Predictions of a model fitted to DFT for real and hypothetical materials

NiZn/SiGe (100) contact / ML-DFT (r2SCAN) / interface energy: 0.52 J/m²
tetragonal PdNi9Fe2 in #123, (001) surface plane / ML-DFT (r2SCAN) / work function φ: 4.64 eV
Rh2Sb on GaN(0001) / ML-r²SCAN with HSE06 band edges (remark: this method failed a lab check) / n-SBH: 0.74 eV
orthorhombic bismuth orthotantalate (BiTaO4) in #60, interstitial H (H_{i}) / an ML model of the study of a defect (r²SCAN, against HSE06's band edges) (remark: further charges may be stable) / defect formation energy (DFE) with EF at the center of the band gap, under defect-favoring growth conditions: 0.15 eV
Sc4Al2Pt3 in C2/m / ML-DFT (r2SCAN) / formation energy: -1.04 eV per atom
monoclinic IrCuTe4 in #14, Ir/Cu site exchange, charge: 0 / ML-DFT (r2SCAN) / formation energy of a pair of neighbouring anti-site defects: 1.30 eV
tetragonal SSe2 in #122, (110) surface plane, from the bulk band edges / ML-hybrid DFT (HSE06) / ionization energy: 5.96 eV
rhombohedral YNaSi2O in #166, temp. 300 K / ML-DFT (r2SCAN) / isotopically pure κph: 8.7 W/m·K
triclinic Rb4B9S9 in #2, S-on-Rb antisite defect (SRb) / ML-r²SCAN with HSE06 band edges (remark: further charges may be stable) / trap level Et − Ev (0/−): 1.34 eV
triclinic SnCu16La15O48 in #1 / ML-r²SCAN+U / CBM effective mass: 2.13 m0
Ti5VSn8Sb4 in I4mm / ML-DFT (r2SCAN) / bulk elastic modulus: 90 GPa
monolayer WSi2N4 on NbN(100) / ML-r²SCAN+rVV10 with HSE06 band edges (remark: this method failed a lab check) / n-SBH: 0.07 eV
Fm-3m Ac (111)/Fm-3m CsF (110), fit 3 / ML-r²SCAN+rVV10 (remark: this method failed a lab check) / interfacial work of separation: 0.56 J/m²
tetragonal Al2ZnTi in #123, (111) surface plane / ML-RPBE / E_ads(H) from RPBE: -0.43 eV
CaFe3O5 in P21/m / ML-r²SCAN+U (remark: without LO-TO splitting) / ω_max(Γ): 645 cm⁻¹
Y2RhGa8 in P4/mmm / ML-DFT (r2SCAN) / shear modulus G: 48.6 GPa